Estimates, from a fitted model

Columns: ML-estimated c lattice parameter [Å]; ML-estimated Debye temperature Θ_D [K]; ML-estimated formation enthalpy [eV/atom]; ML-estimated bulk modulus K [GPa]; ML-estimated melting point [kelvin]
Ag2GeTeO6 (R3) is 12.89 276 -1.10 90 1071
P0.3V0.7TaO5 (No. 85) is 5.34 409 -2.73 82 1488
Cu8Fe (No. 139) is 4.556 334 0.07 138 1141
KNdO2 (No. 166) is 19.28 369 -2.93 76 2127
AsCoH4NO4 (No. 173) is 8.73 369 -0.96 38.0 678
B9Mo3S22 (No. 147) is 6.55 244 -0.52 15.0 802
C9H6N12S4Ba4 (No. 160) is 10.36 226 -0.44 23.1 765
LiTaWO6 (P-421m) is 9.27 442 -2.60 138 1602
Ag3As0.3Sb0.7S3 (No. 161) is 9.48 131 -0.19 28.7 751
DyIn2Cu5 (I4/mmm) is 8.89 275 -0.25 97 1231
Fe2In2O5P2Sr3 (No. 139) is 22.32 327 -1.97 91 1669
CuNbO2 (No. 166) is 16.05 392 -1.93 153 1655
Ba6O17Sn4Y2 (No. 194) is 13.65 421 -2.89 129 2218
BaGaAgP2 (I4/mmm) is 13.93 286 -0.71 56 1378
Co2Pd2Sn (No. 127) is 5.10 299 -0.22 166 1338
K3AsSe4 (R3c) is 9.04 154 -0.95 16.1 819
BeCs6F12Te (No. 141) is 13.06 165 -2.89 20.7 821
NiAs1.6Sb0.4O6 (No. 162) is 5.93 525 -1.44 150 1368
CoSn3 (No. 186) is 6.99 267 -0.11 86 931
Ga3PdPr (No. 107) is 11.26 281 -0.77 91 1271
Mg4NiSi3 (No. 123) is 6.88 517 -0.26 74 1194
Ag3O3Pr (No. 176) is 6.34 222 -1.43 90 1293
Re0.24Os0.76 (No. 194) is 4.778 463 -0.12 397 3199
As7Cu9Sr2Zn3 (No. 174) is 4.930 259 -0.37 78 1221